Predictions of a model fitted to DFT for possibly hypothetical materials.

- tetragonal Ba2HfS4(001)/fergusonite NdNbO4(010) heterojunction: ML-r2SCAN+rVV10 with HSE06 band edges (remark: 4f levels left out) VBO (Ba2HfS4 relative to NdNbO4) 2.43 eV
- PbBiLi3Cs (P4/mmm): ML-r2SCAN+rVV10 bulk modulus 18.5 GPa
- R-3m Sb(0001) on P6/mmm Li3N(10-10): ML-r2SCAN+rVV10 with HSE06 band edges (remark: this method failed a lab check) n-type Schottky barrier height 1.12 eV
- melt-quenched amorphous ZrNbTiCaOx (Zr:Nb:Ti:Ca = 53:18:15:14): ML-r2SCAN (remark: a learned potential made the glass) ε(0) 22.7
- K6HfTl3Tc2I21 (P21): ML-r2SCAN+rVV10 effective mass of holes 3.08 m0
- CaCl2F4 (Fddd): ML-PBE0 estimated band gap Eg 5.23 eV
- MnBiO2F (P-1): ML-r2SCAN ε_inf 4.56
- Tl2PuF6 (Immm), (010) surface: ML-r2SCAN+U surface energy γ 0.18 J m⁻²
- GaCa3P3 (Cmce): an ML model of an optimally tuned hybrid with spin-orbit coupling estimated band gap Eg 1.63 eV
- ZrBa6O8 (Fm-3m): ML-HSE06 estimated band gap Eg 3.98 eV
- melt-quenched amorphous Ge–As–Sb (41 at.% Ge, 10 at.% As and 49 at.% Sb): ML-r2SCAN (remark: a learned potential made the glass) ε(0) 31.8
- Mg2V(SmO4)(Sm2O7) (Pm): ML-r2SCAN+U formation enthalpy -2.95 eV per atom
- Ti2AlC/Ge(001) stack: ML-r2SCAN interfacial energy -0.01 J m⁻²
- amorphous Hf49La37Al14 oxide: ML-r2SCAN+rVV10 (remark: a learned potential made the glass) per-atom formation energy -3.70 eV per atom
- PbGaTi2Hf4 (C2/m): ML-r2SCAN estimated band gap Eg 0.00 eV
- a-Ca–Ti–Mg–B (80 at.% Ca, 14 at.% Ti, 3 at.% Mg and 3 at.% B): ML-r2SCAN (remark: a learned potential made the glass) per-atom formation energy 0.13 eV per atom
- InZn3CuS5 (P1): ML-r2SCAN+rVV10 isotope-pure κph at T = 300 K, averaged over directions (BTE, r2SCAN) 12.4 W m-1 K-1
- ZnY6Si2 (Immm), neutral Zn vacancy, μ_Zn at the Zn-rich limit: ML-r2SCAN energy of formation 1.79 eV
- Sc3Co8Mg (P4332): ML-r2SCAN, quasi-harmonic to first order average linear CTE at 300 K (r2SCAN) 12.0 10⁻⁶/K
- Co3YAs2 (Pmmn): ML-r2SCAN estimated band gap Eg 0.00 eV
- HgCu2SiTe3S (Cm), N replacing S: ML-r2SCAN+rVV10 with HSE06 band edges (remark: further charges may be stable) (−/0) acceptor level above the valence band 0.01 eV
- NiTi6Sb2 (P-62m), (0001) face: ML-r2SCAN+D4 surface energy γ 1.87 J m⁻²
- γ′-Cu3Al(100)/L10 NbIr(101): ML-r2SCAN+rVV10 (remark: this method failed a lab check) work of separation W_sep 3.86 J m⁻²
- Sc2Ni9Si (P3m1): ML-r2SCAN estimated band gap Eg 0.00 eV